Estimated by a model fitted to DFT

{"formula": "GaN", "sg": "P63mc", "case": "Pd migration by the interstitial mechanism, wurtzite, charge +3", "xc": "surrogate r²SCAN", "migration barrier [eV]": 1.15}
{"formula": "zinc-blende ZnSe", "case": "interstitial Zr (Zr_i) diffusion, singly positive", "xc": "ML-r²SCAN", "migration barrier [eV]": 1.38}
{"formula": "hexagonal boron nitride", "case": "interstitial La (La_i) diffusion, triply positive", "xc": "ML-predicted r²SCAN", "migration barrier [eV]": 0.83}
{"formula": "α-quartz silicon dioxide", "case": "V_O-mediated P_O diffusion, singly positive", "xc": "ML-estimated r²SCAN", "migration barrier [eV]": 4.02}
{"formula": "Si2N2O", "sg": "Cmc21", "case": "Pt migration by the interstitial mechanism, orthorhombic, charge +2", "xc": "estimated r²SCAN", "migration barrier [eV]": 0.91}
{"formula": "ZrO2", "sg": "P42/nmc", "case": "Ta migration by the interstitial mechanism, tetragonal, charge +3", "xc": "ML-predicted r²SCAN", "migration barrier [eV]": 2.2}
{"formula": "HfO2", "sg": "Pca21", "case": "Ru migration by the interstitial mechanism, polar orthorhombic, charge +1", "xc": "ML-r²SCAN", "migration barrier [eV]": 2.53}
{"formula": "rutile titania", "case": "interstitial Mn (Mn_i) diffusion, triply positive", "xc": "ML-estimated HSE06", "migration barrier [eV]": 0.9}